# Properties predicted by machine learning

ML-r²SCAN gives BaLi3NO3Si (No. 2) a crystallographic density D_x of 4.02 g/cm3.